Predictions of a model fitted to DFT for possibly hypothetical materials (not calculations):

When lanthanum in aluminum at 900 K is calculated with ML-r2SCAN meta-GGA, the free energy of grain boundary segregation is -1.78 eV.
When bromine in aluminum at 700 K is calculated with ML-r2SCAN meta-GGA, the free energy of grain boundary segregation is -1.61 eV.
When chromium in titanium at 600 K is calculated with ML-r2SCAN meta-GGA, the free energy of grain boundary segregation is -0.19 eV.
When niobium in tungsten at 900 K is calculated with ML-r2SCAN meta-GGA, the free energy of grain boundary segregation is -0.29 eV.
When rhenium in palladium at 900 K is calculated with ML-r2SCAN meta-GGA, the free energy of grain boundary segregation is -0.16 eV.
We ran ML-r2SCAN meta-GGA on lanthanum in aluminum at 650 K and found that its free energy of grain boundary segregation is -1.80 eV.
We ran ML-r2SCAN meta-GGA on nitrogen in aluminum at 650 K and found that its free energy of grain boundary segregation is -0.34 eV.
When magnesium in ruthenium at 600 K is calculated with ML-r2SCAN meta-GGA, the free energy of grain boundary segregation is -0.58 eV.